Estimated by a model fitted to DFT

Q: What does ML-r2SCAN+rVV10 give for a Nb (110)/layered boron nitride-structured BN (0001) stack (remark: this method failed its lab check)?
A: The ideal work of separation (W_sep) is 0.45 J m⁻².

Task: estimate the ML-r2SCAN+rVV10 result for I4/mmm TiAl3(001) on Fd-3m YPt2(111).
Answer: separation work 3.96 J m⁻²

Task: estimate the ML-r2SCAN+rVV10 result for VB2 (10-12) on a TaTe4 (100) substrate.
Answer: separation work 1.73 J m⁻²

Q: What does ML-r2SCAN+rVV10 give for a Mo (110)/N-terminated Ti3AlN (111) stack (remark: this method has passed no lab check, and failed one on pairs that react)?
A: The ideal work of separation (W_sep) is 4.55 J m⁻².